SiTeSe (C2/c, monoclinic) by ML-r²SCAN and r²SCAN+rVV10 => ε_s 7.4
(110)-oriented NiBi4O7 surface (F-43m, cubic) by ML-r²SCAN+U => ionization potential (IP) 5.05 eV
orthorhombic MgGeN2(120) with a rhombohedral NiS(02-21) overlayer by ML-r²SCAN+rVV10 (remark: this method failed a lab check) => work of interfacial separation 1.58 J/m^2
MnRh6Zn (C2221, orthorhombic) by ML-r²SCAN, quasi-harmonic to first order => α_V/3 at 300 K (r2SCAN) 10.1 10⁻⁶/K
In (I4/mmm), dilute Ti solute by ML-DFT (r2SCAN) => solution energy relative to the elemental solute 0.28 eV
Cd6Pd3O6(BO3)2 (Cmmm), (100) surface by ML-DFT (r2SCAN) => ionization potential (IP) 5.01 eV
silicon-arsenic-tellurium-sulfur glass (27 at.% Si, 3 at.% As, 38 at.% Te and 32 at.% S) by ML-DFT (r2SCAN) (remark: a learned potential made the glass) => DC dielectric constant 8.4
GeNi3 (Cm, monoclinic) by ML-DFT (r2SCAN) => direction-averaged coefficient of linear thermal expansion (CLTE) at 300 K 12.8 10⁻⁶/K
(10-11)-oriented Sr3GeN3 surface (R-3, rhombohedral), from the bulk band edges by ML-DFT (r2SCAN) => ionization potential (IP) 2.24 eV
Ca2CoSb2O8 (P21) by ML-r²SCAN+U => electron band mass 0.44 m_e
Ti3ZnN (Pm-3m, cubic) by ML-DFT (LDA) => modulus of elasticity in shear 98 GPa
CsLi2TlH2F4 (R3, rhombohedral) by ML-DFT (r2SCAN) => electron band mass 1.14 m_e
AlPd2Ga (Fm-3m, cubic) by ML-DFT (r2SCAN) => formation energy from the elements -0.75 eV per atom
In30Ga6Al4O60 glass by ML-r²SCAN+rVV10 (remark: a learned potential made the glass) => formation energy per atom (E_form) -1.95 eV per atom
FePoNpO6 (P42nm, tetragonal), 300 K by ML-r²SCAN+U => κ_L (isotopically pure) 3.8 W/m-K
BP (P63mc, hexagonal), C_P, in the growth regime where the defect forms most readily by ML-r²SCAN with HSE06 band edges (remark: further charges may be stable) => defect formation enthalpy with the Fermi energy at midgap 1.36 eV
Bi(TeO4)(OH) (P21/c, monoclinic) by ML-DFT (r2SCAN) (remark: without LO-TO splitting) => maximum zone-center phonon frequency (no LO-TO splitting) 3774 cm⁻¹
Li4CeO4 (C2/m, monoclinic) by ML-hybrid DFT (HSE06) => estimated bandgap 4.12 eV
Sr3Y2O5S (P4/mmm, tetragonal) by ML-DFT (r2SCAN) (remark: without LO-TO splitting) => maximum zone-center phonon frequency (no LO-TO splitting) 674 cm⁻¹
Bi10Se3 (R-3m, rhombohedral) by ML-DFT (r2SCAN) => plasma energy 1.39 eV
amorphous Nb70Si21La9 oxide by ML-DFT (r2SCAN) (remark: a learned potential made the glass) => DC dielectric constant 17.3
In2Te2S (C2/m, monoclinic) by ML-hybrid DFT (HSE06) => estimated bandgap 1.80 eV
YbRhO3 (Cmcm) by ML-DFT (r2SCAN) => formation energy from the elements -2.21 eV per atom
HfTeO5 (P-1, triclinic) by ML-DFT (r2SCAN) => optical dielectric constant calculated with r2SCAN 4.11